At the ML-r2SCAN meta-GGA level, AgGa5O8 [Cm] shows a r2SCAN-calculated ε$_{inf}$ of 3.97.

At the ML-HSE06 hybrid DFT level, interstitial Sc in LaScO3 [Ibca] (remark: further charges may be stable) shows an acceptor ionization energy (-/0) of 4.81 eV.

At the ML-r2SCAN meta-GGA level, a-Fe$_{51}$Co$_{21}$Zr$_4$B$_{24}$ (at.%) (remark: a learned potential made the glass) shows a gravimetric density of 7.47 g/cc.

At the ML-r²SCAN with HSE06 band edges level, ReB2 on AlN(0001) (remark: this method failed a lab check) shows a Φ$_{Bn}$ of 1.93 eV.

At the ML-r2SCAN meta-GGA level, the (120) facet of Mg$_2$SiO$_4$ [Imma] shows an ionization energy of 5.65 eV.

At the ML-r²SCAN with hybrid band edges level, the a-AlYO$_3$/gallium nitride interface (remark: a learned potential made the glass; this method failed a lab check) shows a conduction band step from the semiconductor to the insulator of 1.90 eV.

According to ML-r²SCAN+rVV10, Cmcm scandium monosilicide (001) on P2$_1$ ditellurium pentoxide (001) (remark: this method failed a lab check) has an ideal work of separation of 2.72 J m-2.

At the ML-r2SCAN meta-GGA level, BiHf/a-HfSiO$_4$ (remark: a learned potential made the glass) shows an unrelaxed W$_{ad}$ of 0.55 J m-2.

According to ML-GW (G0W0@r²SCAN), PrAsO$_4$ [P2$_1$/c] (remark: 4f levels left out) has a predicted E$_{gap}$ of 7.15 eV.

At the ML-r²SCAN+rVV10 level, CdAl2Cl8 [C2/c] shows an electron effective mass m* of 0.65 m₀.

At the ML-HSE06 hybrid DFT level, Cu7HgW8O32 [C2] shows a predicted E$_{gap}$ of 3.19 eV.

According to ML-r2SCAN meta-GGA, the (001) surface of SmLuAg2Cl8 [I41/a] (from the bulk band edges) (remark: 4f levels left out) has an ionization energy of 7.24 eV.

At the ML-r2SCAN meta-GGA level, a neutral Na vacancy in Na2ReTe14MoAs2W10 [P3] (Na-rich) shows a ΔE$_f$ of 1.50 eV.

At the ML-r2SCAN meta-GGA level, La2Ag4ZnAl3 [Cmcm] shows a bulk modulus K of 79 GPa.

At the ML-r²SCAN+rVV10 level, MgHgI$_4$ [R$\bar{3}$m] shows a m$_h$ of 1.38 m₀.

According to ML-r²SCANh, C$_6$H$_{10}$S [C2/c] has an ε$_∞$ of 2.72.

According to ML-r2SCAN meta-GGA, melt-quenched amorphous Hf$_{0.53}$In$_{0.47}$O$_{0.71}$N$_{0.71}$ (remark: a learned potential made the glass) has an ε$_s$ of 23.1.

At the ML-r²SCAN+rVV10 level, the (201) facet of Cd$_2$Sn$_2$NP$_3$ [C2] shows an E$_{surf}$ of 0.91 J m-2.

According to ML-r²SCAN+rVV10, melt-quenched amorphous As$_6$Te$_6$Se$_{88}$ (at.%) (remark: a learned potential made the glass) has an E of 12.3 GPa.

At the ML-r²SCAN+rVV10 level, Cs2RbPaSe4 [P2/m] (remark: without LO-TO splitting) shows a maximum zone-center phonon frequency (no LO-TO splitting) of 208 cm-1.

At the ML-r2SCAN meta-GGA level, Ba$_3$HfTe$_7$Mo$_7$Se$_{12}$ [Pbca] shows a ΔE$_f$ of -1.01 eV atom⁻¹.

According to ML-r²SCAN+rVV10, melt-quenched amorphous (Al$_2$O$_3$)$_{0.811}$(Y$_2$O$_3$)$_{0.075}$(SiO$_2$)$_{0.113}$ (remark: a learned potential made the glass) has an E of 147 GPa.

At the ML-DFT-LDA level, half-Heusler DyPtBi shows a shear modulus of 49 GPa.

According to ML-r²SCAN+rVV10 with HSE06 band edges, P-3m1 TiTe2(0001) on Aem2 Bi2TeO5(100) (remark: this method failed a lab check) has a Φ$_{Bn}$ of 1.93 eV.